Calculated results with some random noise added

Q: What does approximate HSE06 give for B substituting for Ga next to one C atom in place of a host N atom in wurtzite GaN in P63mc (remark: B_Ga–C_N(+4) has rearranged away from the named sites; the host may rearrange around C_N(+3))?
A: The binding energy associated with B_Ga(+1) + C_N(+3) → B_Ga–C_N(+4) is 1.76 eV.

Task: estimate the approximate HSE06 result for P interstitial, q = -1 in zinc-blende GaSb (remark: The final single points moved r2SCAN's barrier by +0.25 eV, so it depends on the k-points, or on which electronic state a run finds).
Answer: migration barrier (in all three dimensions) 0.89 eV

Q: What does approximate HSE06 give for the first-neighbour pair formed by one Sn atom in place of a host Si atom and the Bi_Si substitutional defect in c-Si?
A: The binding energy (positive if they attract) (Bi_Si(+1) + Sn_Si(0) → Bi_Si–Sn_Si(+1)) is 0.09 eV.

Task: estimate the approximate HSE06 result for a complex of a C atom occupying a N site and C replacing a Si atom in β-Si3N4.
Answer: stabilization energy of the pair in C_N(-1) + C_Si(0) → C_N–C_Si(-1) 0.83 eV